Compound & Space group & Theory & Reflectance (λ = 650 nm) [%] \\
\hline
orthorhombic Pt₃Co₁₁Mg₁₅ & Pmma & ML-r2SCAN & 64.2 \\